According to ML-r2SCAN with HSE06 band edges, the C_As defect in IrAsTe (space group P2_13) (in the growth environment that most promotes this defect) (remark: further charges may be stable) has an E_form (EF at midgap) of 3.78 eV.
According to an ML model of the study of a defect (r2SCAN, against HSE06's band edges), the Cu_i defect in anti-Ruddlesden-Popper Ca4P2O (remark: further charges may be stable) has an E_f(defect) at EF = (EV + EC)/2 for the most favorable chemical potentials of 1.10 eV.
At the ML model of the study of a defect (r2SCAN, against HSE06's band edges) level, the Na_i defect in Ga4TiO8 (space group C2/m) (remark: further charges may be stable) shows an E_f(defect) at EF = (EV + EC)/2 for the most favorable chemical potentials of -0.84 eV.
At the ML-r2SCAN with HSE06 band edges level, Al on Zn's site in Sr2ZnS3 (space group Pnma) (in the growth that favours it most) (remark: further charges may be stable) shows an E_form (EF at midgap) of -0.36 eV.
At the ML-r2SCAN with HSE06 band edges level, the v_Y defect in Ag2ZnY2S5 (space group Cm) (in the growth environment that most promotes this defect) (remark: further charges may be stable) shows an E_form (EF at midgap) of 0.63 eV.
At the ML-r2SCAN+rVV10 with HSE06 band edges level, Zr on Sc's site in Sc3GaTe6 (space group Cmc21) (in the growth that favours it most) (remark: further charges may be stable) shows an E_form (EF at midgap) of 0.27 eV.
According to ML-r2SCAN with HSE06 band edges, Cl on O's site in Ca3(BO3)2 (space group R-3c) (in the growth that favours it most) (remark: further charges may be stable) has an E_form (EF at midgap) of 2.44 eV.
At the ML-r2SCAN with HSE06 band edges level, In on Ge's site in Ga2GeO5 (space group Cmcm) (in the growth that favours it most) (remark: further charges may be stable) shows an E_form (EF at midgap) of 1.50 eV.
According to ML-r2SCAN with HSE06 band edges, the v_Na defect in NaPF6 (space group R-3) (in the growth environment that most promotes this defect) (remark: further charges may be stable) has an E_form (EF at midgap) of -1.08 eV.
According to ML-r2SCAN+rVV10 with HSE06 band edges, the v_Te defect in AgCuAl2Te4 (space group I-4) (in the growth environment that most promotes this defect) (remark: further charges may be stable) has an E_form (EF at midgap) of 2.31 eV.
At the ML-r2SCAN with HSE06 band edges level, the Cl_O defect in CaGeO3 (space group I4_1/a) (in the growth environment that most promotes this defect) (remark: further charges may be stable) shows an E_form (EF at midgap) of 1.39 eV.
According to ML-r2SCAN+rVV10 with HSE06 band edges, the S_Sb defect in ordered Bi3SbTe4.5S1.5 (space group Pbca) (in the growth environment that most promotes this defect) (remark: further charges may be stable) has an E_form (EF at midgap) of 1.32 eV.
According to ML-r2SCAN with HSE06 band edges, the Fe_Zn defect in SrZn2As2 (space group Pnma) (in the growth environment that most promotes this defect) (remark: further charges may be stable) has an E_form (EF at midgap) of 0.49 eV.
According to ML-r2SCAN with HSE06 band edges, the P_Ge defect in KLiZnGeP4 (space group I-4) (in the growth environment that most promotes this defect) (remark: further charges may be stable) has an E_form (EF at midgap) of 0.76 eV.
According to an ML model of the study of a defect (r2SCAN+rVV10, against HSE06's band edges), the H_i defect in Sn2Te5 (space group C2/m) (remark: further charges may be stable) has an E_f(defect) at EF = (EV + EC)/2 for the most favorable chemical potentials of 1.35 eV.
According to ML-r2SCAN with HSE06 band edges, the H_i defect in InTi7Si8O28 (space group C2) (in the growth environment that most promotes this defect) (remark: further charges may be stable) has an E_form (EF at midgap) of 1.12 eV.
According to an ML model of the study of a defect (r2SCAN+rVV10, against HSE06's band edges, with one trapped carrier's self-interaction removed), the Gd_Zn defect in Zn3Se2S (space group Cc) (remark: further charges may be stable) has an E_f(defect) at EF = (EV + EC)/2 for the most favorable chemical potentials of 1.09 eV.
According to ML-r2SCAN with HSE06 band edges, the Sc_Y defect in YNbO4 (space group I4_1/a) (in the growth environment that most promotes this defect) (remark: further charges may be stable) has an E_form (EF at midgap) of 0.48 eV.
At the ML-r2SCAN with HSE06 band edges level, the N_O defect in CeO2 (space group Fm-3m) (in the growth environment that most promotes this defect) (remark: further charges may be stable) shows an E_form (EF at midgap) of 2.93 eV.
At the ML model of the study of a defect (r2SCAN, against HSE06's band edges, with one trapped carrier's self-interaction removed) level, the Zn_In defect in In2O3 (space group Ia-3) (remark: further charges may be stable) shows an E_f(defect) at EF = (EV + EC)/2 for the most favorable chemical potentials of 1.86 eV.
According to ML-r2SCAN with HSE06 band edges, Al on Zn's site in Mg3ZnO4 (space group P4/mmm) (in the growth that favours it most) (remark: further charges may be stable) has an E_form (EF at midgap) of -0.13 eV.
At the ML-r2SCAN with HSE06 band edges level, the Sb_Ge defect in Ag2HgGeS4 (space group Pc) (in the growth environment that most promotes this defect) (remark: further charges may be stable) shows an E_form (EF at midgap) of 0.40 eV.
At the ML model of the study of a defect (r2SCAN+rVV10, against HSE06's band edges) level, I on S's site in Zn5In4Ga4S17 (space group I-4) (remark: further charges may be stable) shows an E_f(defect) at EF = (EV + EC)/2 for the most favorable chemical potentials of 0.85 eV.
According to ML-r2SCAN with HSE06 band edges, the Li_Ca defect in CaSiN2 (space group Pbca) (in the growth environment that most promotes this defect) (remark: further charges may be stable) has an E_form (EF at midgap) of -0.14 eV.
According to an ML model of the study of a defect (r2SCAN+rVV10, against HSE06's band edges), the C_i defect in NaLi2Np3Se6 (space group C2/m) (remark: further charges may be stable) has an E_f(defect) at EF = (EV + EC)/2 for the most favorable chemical potentials of 3.36 eV.
According to ML-r2SCAN+rVV10 with HSE06 band edges, the I_Se defect in AlSe (space group P-6m2) (in the growth environment that most promotes this defect) (remark: further charges may be stable) has an E_form (EF at midgap) of 1.25 eV.
At the ML-r2SCAN+rVV10 with HSE06 band edges level, the C_As defect in As4P2Se9 (space group P-1) (in the growth environment that most promotes this defect) (remark: further charges may be stable) shows an E_form (EF at midgap) of 2.14 eV.
At the ML-r2SCAN with HSE06 band edges level, the Rh_Y defect in YPO4 (space group I4_1/amd) (in the growth environment that most promotes this defect) (remark: further charges may be stable) shows an E_form (EF at midgap) of 0.94 eV.
At the ML model of the study of a defect (r2SCAN, against HSE06's band edges, with one trapped carrier's self-interaction removed) level, the H_i defect in NaTi2N3 (space group P-3m1) (remark: further charges may be stable) shows an E_f(defect) at EF = (EV + EC)/2 for the most favorable chemical potentials of 0.72 eV.
At the ML-r2SCAN with HSE06 band edges level, Mn on Ca's site in Ca2BiVO6 (space group Cmc21) (in the growth that favours it most) (remark: further charges may be stable) shows an E_form (EF at midgap) of 0.54 eV.
According to ML-r2SCAN with HSE06 band edges, the Cl_O defect in Si5O(PO4)6 (space group R-3) (in the growth environment that most promotes this defect) (remark: further charges may be stable) has an E_form (EF at midgap) of 2.27 eV.
At the ML model of the study of a defect (r2SCAN+rVV10, against HSE06's band edges) level, interstitial H in KPrF4 (space group Pnma) (remark: further charges may be stable) shows an E_f(defect) at EF = (EV + EC)/2 for the most favorable chemical potentials of 1.39 eV.